Estimated by a model fitted to DFT

Mg on Hf's site next to W on Hf's site in HfSiO4 (I41/amd) was studied in estimated HSE06, where its binding energy (positive if they attract) (Fermi level at mid-gap) equals 0.71 eV.